ML estimates for real and hypothetical materials.

[ML-DFT-r2SCAN] Pd2Bi2Cu3Ga3Y5Li5 (F-43m, No. 216): compression modulus = 71 GPa
[ML-r2SCAN+rVV10] ErNi2B2C (I4/mmm): compression modulus = 204 GPa
[ML-DFT-r2SCAN] AlZn2Ti3N (Fd-3m, No. 227): compression modulus = 151 GPa
[ML-DFT-r2SCAN] Ra2MgO2F2 (I4/mmm): compression modulus = 71 GPa